{"compound": "PdCu4Sc2Mg17", "space_group": "Pm, #6", "method": "ML-r²SCAN", "shear modulus [GPa]": 24.9}
{"compound": "GaInCr4Zn3N3", "space_group": "P-3m1, #164", "method": "ML-r²SCAN", "shear modulus [GPa]": 73}
{"compound": "TaScB", "space_group": "Pnma", "method": "ML-r²SCAN", "shear modulus [GPa]": 95}
{"compound": "AgNiF3", "space_group": "R-3c", "method": "ML-r2SCAN+U", "shear modulus [GPa]": 29.0}
{"compound": "Pb9S16F4", "space_group": "P1", "method": "ML-r2SCAN+rVV10", "shear modulus [GPa]": 14.3}
{"compound": "Zr2AgAl", "space_group": "P4/mmm", "method": "ML-r²SCAN", "shear modulus [GPa]": 38.8}
{"compound": "MgRu8Ti3", "space_group": "R3m, #160", "method": "ML-r²SCAN", "shear modulus [GPa]": 60}
{"compound": "La2SrSiSe2", "space_group": "Pmma, #51", "method": "ML-r2SCAN+rVV10", "shear modulus [GPa]": 34.9}
{"compound": "Ba8SbAs3Se2", "space_group": "C2/m, #12", "method": "ML-r2SCAN+rVV10", "shear modulus [GPa]": 13.7}
{"compound": "GaSiO2", "space_group": "Im-3, #204", "method": "ML-r²SCAN", "shear modulus [GPa]": 30.6}
{"compound": "Al2Lu7Sb3Te6S2", "space_group": "P21, #4", "method": "ML-r²SCAN", "shear modulus [GPa]": 35.4}
{"compound": "SnMgAg2Se2S2", "space_group": "P2/m, #10", "method": "ML-r2SCAN+rVV10", "shear modulus [GPa]": 18.9}
{"compound": "RuFe3Zn9Er2Ca3", "space_group": "I-4, #82", "method": "ML-PBEsol", "shear modulus [GPa]": 34.2}
{"compound": "GaFe4Sb", "space_group": "P-62m, #189", "method": "ML-r2SCAN+rVV10", "shear modulus [GPa]": 41.3}
{"compound": "Al6Ge", "space_group": "C222, #21", "method": "ML-LDA", "shear modulus [GPa]": 31.3}
{"compound": "PaHCl6", "space_group": "P-1, #2", "method": "ML-r2SCAN+rVV10", "shear modulus [GPa]": 6.3}
{"compound": "La2Pt4In3Si", "space_group": "P-4m2", "method": "ML-r²SCAN", "shear modulus [GPa]": 20.7}
{"compound": "Bi2Fr3Cl9", "space_group": "P-3m1, #164", "method": "ML-r2SCAN+rVV10", "shear modulus [GPa]": 8.9}
{"compound": "GaIr4Nb3", "space_group": "I4/mmm, #139", "method": "ML-r²SCAN", "shear modulus [GPa]": 102}
{"compound": "SnTiPbO6", "space_group": "Pca21, #29", "method": "ML-r2SCAN+rVV10", "shear modulus [GPa]": 76}
{"compound": "LiTh4Al6Cu4", "space_group": "I4/mmm", "method": "ML-r²SCAN", "shear modulus [GPa]": 51}
{"compound": "SnRh6La", "space_group": "I-42d, #122", "method": "ML-r²SCAN", "shear modulus [GPa]": 58}
{"compound": "Al6Ra2Ba2O13", "space_group": "Cmcm, #63", "method": "ML-r²SCAN", "shear modulus [GPa]": 42.9}
{"compound": "Mg4SiO6", "space_group": "Cc", "method": "ML-r2SCAN+rVV10", "shear modulus [GPa]": 63}